Predictions of a model fitted to DFT for possibly hypothetical materials (not calculations):

| Compound | Symmetry | Theory | Volume [Å³/atom] |
|---|---|---|---|
| Ba24Ca2Cu4Au9 | Cmmm | ML-r²SCAN | 44.7 |
| Y3RhIr2Zn2Sn | Amm2 | ML-r²SCAN | 19.6 |